Within ML-r²SCAN with HSE06 band edges, Ba vacancy in Ba4B2ON4 (Imm2) (in the growth that favours it most) (remark: further charges may be stable) is found to have a formation energy (EF = Eg/2) of 2.79 eV. A substitutional ruthenium impurity at the bismuth site in Bi2 Ge2 Nb2 O15 Sr5 (Pmn2_1) was studied in an ML model of the study of a defect (r²SCAN, against HSE06's band edges) (remark: further charges may be stable), where its mid-gap defect formation energy in the most favourable chemical-potential limit equals 2.00 eV. A substitutional neodymium impurity at the yttrium site in Cs1 S3 Y1 Zn1 (Cmcm) was studied in an ML model of the study of a defect (r²SCAN, against HSE06's band edges, with one trapped carrier's self-interaction removed) (remark: further charges may be stable), where its mid-gap defect formation energy in the most favourable chemical-potential limit equals 0.11 eV. Within ML-r²SCAN with HSE06 band edges, a copper-on-zinc antisite defect in Cu2 S4 Sn1 Zn1 (I-42m) (in the growth that favours it most) (remark: further charges may be stable) is found to have a formation energy (EF = Eg/2) of 0.17 eV. Within ML-r²SCAN with HSE06 band edges, a substitutional phosphorus impurity at the sulfur site in tetragonal chalcocite (Cu2S) (in the growth that favours it most) (remark: further charges may be stable) is found to have a formation energy (EF = Eg/2) of 0.71 eV. Within ML-r²SCAN+rVV10 with HSE06 band edges, a substitutional tin impurity at the antimony site in Sb2 Te3 (R-3m) (in the growth that favours it most) (remark: further charges may be stable) is found to have a formation energy (EF = Eg/2) of -0.23 eV. Within ML-r²SCAN with HSE06 band edges, a nitrogen interstitial in N2 O3 Zr3 (Cm) (in the growth that favours it most) (remark: further charges may be stable) is found to have a formation energy (EF = Eg/2) of 3.08 eV. Within ML-r²SCAN with HSE06 band edges, a substitutional gold impurity at the aluminum site in Al2 Se3 (Cc) (in the growth that favours it most) (remark: further charges may be stable) is found to have a formation energy (EF = Eg/2) of 0.67 eV. A fluorine vacancy defect in Ag1 F1 In1 S1 (P2_1/c) (in the growth that favours it most) was studied in ML-r²SCAN with HSE06 band edges (remark: further charges may be stable), where its formation energy (EF = Eg/2) equals 0.60 eV. Within ML-r²SCAN with HSE06 band edges, interstitial H in RaF2 (Fm-3m) (in the growth that favours it most) (remark: further charges may be stable) is found to have a formation energy (EF = Eg/2) of 1.28 eV. A selenium-on-polonium antisite defect in Cu4 Ga5 In1 Po2 Se8 (C2) (in the growth that favours it most) was studied in ML-r²SCAN with HSE06 band edges (remark: further charges may be stable), where its formation energy (EF = Eg/2) equals -0.08 eV. Within an ML model of the study of a defect (r²SCAN+rVV10, against HSE06's band edges, with one trapped carrier's self-interaction removed), an indium vacancy defect in I9 In4 K3 Na2 (I4/mmm) (remark: further charges may be stable) is found to have a mid-gap defect formation energy in the most favourable chemical-potential limit of -0.43 eV.